Estimated by a model fitted to DFT

| Formula | Space group | Case | Functional | Remark | Result |
|---|---|---|---|---|---|
| monoclinic ZrO2 | - | complex of Mo on the Zr site and Y replacing a Zr atom | ML-predicted HSE06 | shallow levels aren't counted | transition level above valence band (+1/0) 2.93 eV |
| beta-Ga2O3 | C2/m | Ag on Ga's site next to Ge on Ga's site | surrogate HSE06 | - | neutral binding energy 3.24 eV |